# Neural-network predictions for materials that may not exist (not simulated directly)

Er3Si5/aluminum arsenide (001) Schottky junction by ML-DFT-r2SCAN => interfacial energy σ 0.2 J m-2
Sc5Sn3/zinc sulfide (001) Schottky junction by ML-DFT-r2SCAN => interfacial energy σ -1.0 J m-2
ScNiSi/InAlAs2(001) Schottky junction by ML-DFT-r2SCAN => interfacial energy σ 0.3 J m-2
PdSi on c-BN(110) by ML-DFT-r2SCAN => interfacial energy σ 3.6 J m-2
Zr2Ga/diamond(100) Schottky junction by ML-DFT-r2SCAN => interfacial energy σ 3.0 J m-2
Ni4B3/cadmium telluride (001) Schottky junction by ML-DFT-r2SCAN => interfacial energy σ 1.3 J m-2
NbNi3 on GaN(0001) by ML-DFT-r2SCAN => interfacial energy σ 1.9 J m-2
TaNi2Ga/gallium arsenide (100) Schottky junction by ML-DFT-r2SCAN => interfacial energy σ 1.0 J m-2
niobium-germanium/boron phosphide (001) Schottky junction by ML-DFT-r2SCAN => interfacial energy σ 1.1 J m-2
Ta2Si on c-BN(001) by ML-DFT-r2SCAN => interfacial energy σ 4.1 J m-2
Ti3Pt5/β-Ga2O3(100) Schottky junction by ML-DFT-r2SCAN => interfacial energy σ -0.4 J m-2
cobalt/diamond(111) Schottky junction by ML-DFT-r2SCAN => interfacial energy σ 4.1 J m-2